Compound; Symmetry; Case; Functional; Remark; Result
AgScP2S6; P-31c; -; ML-r²SCAN and r²SCAN+rVV10; -; electronic contribution to the dielectric constant 6.09
Hf8Zn; Pnnm; (012) surface; ML-r2SCAN; -; γ_surf 1.99 J/m²
AlNbO4 (aluminum niobium oxide); P-3m1; -; ML-r²SCANh; -; E_form -2.98 eV per atom
(10-1) KPbPSe4 surface; P2_1/m; from the bulk band edges; ML-r²SCAN+rVV10; -; ionization energy 4.87 eV
MgS/Zn0.25Mg0.75S on ZnSe(001); -; -; ML-HSE06 with spin–orbit coupling; this method failed a lab check; band offset VBM(MgS) − VBM(Zn0.25Mg0.75S) -0.32 eV
Ge–Te glass (37 at.% Ge and 63 at.% Te); -; -; ML-r²SCAN+rVV10; a learned potential made the glass; formation energy 0.06 eV per atom
Li4BrClF2; P2/m; -; ML-r²SCAN+rVV10; -; electron effective mass 0.53 m_e
TaNbSi2 (tantalum niobium silicide); P6_3/mmc; -; ML-r2SCAN; -; compression modulus 194 GPa
amorphous Ge69Sr31 oxynitride with 28% N; -; -; ML-r²SCAN+rVV10; a learned potential made the glass; mass density (ρ) 4.60 g/cm³
Na4CrO4; P-1; neutral O vacancy, O-rich; ML-r²SCAN+U; -; ΔEf 4.96 eV
As–Se glass (42 at.% As and 58 at.% Se); -; -; ML-r²SCAN+D3; a learned potential made the glass; formation energy -0.02 eV per atom
Ge–Sb–Te glass (39 at.% Ge, 25 at.% Sb and 36 at.% Te); -; -; ML-r²SCAN with HSE06's shift; "a learned potential made the glass; this method failed a lab check"; predicted Eg (Tauc) 0.31 eV
intermetallic LiMg3Co2; P-3m1; -; ML-r2SCAN; -; E_form 0.12 eV per atom
Hf2Nb2Ni3As8 (hafnium niobium nickel arsenide); P-4m2; -; ML-r2SCAN; -; predicted energy band gap 0.00 eV
YInN2 (yttrium indium nitride); Pna2_1; -; ML-r2SCAN; -; predicted energy band gap 1.77 eV
Lu7V2Tc2Rh3; P-43m; -; ML-r2SCAN; -; predicted energy band gap 0.00 eV
PbHf0.25Sn0.75O3/BaSn0.5Ge0.5O3 on PbHfO3(001); -; -; an ML model of a dielectric-dependent hybrid with spin–orbit coupling; this method failed a lab check; band offset CBM(BaSn0.5Ge0.5O3) − CBM(PbHf0.25Sn0.75O3) -2.62 eV
TaSi on amorphous Al2O3; -; -; ML-r2SCAN; "a learned potential made the glass; this method failed a lab check"; Φm,eff 4.11 eV
Si-La-Hf-O-N glass (cation ratio Si:La:Hf = 45:43:12, N/(N+O) = 0.2); -; -; ML-r²SCAN+rVV10; a learned potential made the glass; mass density (ρ) 5.31 g/cm³
SiSrOx glass (Si:Sr = 76:24); -; -; ML-r2SCAN; a learned potential made the glass; predicted Eg (with band tails) 4.32 eV
FeBSe3; Pnma; at 300 K; ML-r²SCAN+rVV10; -; lattice thermal conductivity without isotope scattering 7.5 W/(m·K)
B2 HoRh(110)/cubic CaSe(100) interface; -; -; ML-r²SCAN+rVV10; this method failed a lab check; interfacial work of separation 0.98 J/m²
InPaSe3; Cmcm; -; ML-r²SCAN+rVV10; -; shear modulus G 18.1 GPa
Al-B-O-N glass (cation ratio Al:B = 70:30, N/(N+O) = 0.11); -; -; ML-r²SCAN+rVV10; a learned potential made the glass; formation energy -2.79 eV per atom
CaHfNi2BiSb; P-4m2; Sb on Hf's site, in the growth that favours it most; ML-r²SCAN+rVV10 with HSE06 band edges; further charges may be stable; E_form (EF at midgap) 1.33 eV
TlNdSe2 (thallium neodymium selenide); R-3m; (01-18) surface plane; ML-r2SCAN; -; γ_surf 0.38 J/m²
CsV5Se8 (cesium vanadium selenide); C2/m; (110) surface plane; ML-r²SCAN+rVV10; -; electron work function 4.13 eV
amorphous Ni58N42; -; -; ML-r2SCAN; a learned potential made the glass; mass density (ρ) 6.17 g/cm³
Zr2Cu/H-terminated diamond(111) stack; -; -; ML-r²SCAN with HSE06 band edges; this method failed a lab check; n-SBH 4.30 eV
Ag6TiF12; R-3; -; ML-r2SCAN; -; compression modulus 58 GPa
Al14In5Fe14Si7S21; P-6m2; -; ML-r2SCAN; -; compression modulus 67 GPa
PtZn on β-Ga2O3(001); -; -; ML-r²SCAN with HSE06 band edges; this method failed a lab check; n-SBH 1.00 eV